Values estimated by a neural network for known or invented materials (not simulated directly)

According to ML-r2SCAN, TeGeAsSe4 (space group Imma) has a shear modulus of 12.5 GPa.

According to ML-r2SCAN, ScTiZn6 (space group P4/mmm) has a shear modulus of 45.8 GPa.

According to ML-r2SCAN+rVV10, NdGaS2 (space group P21/m) has a shear modulus of 47.1 GPa.

According to ML-r2SCAN, LiBa16Ag7Sc8O32 (space group I4/mmm) has a shear modulus of 40.6 GPa.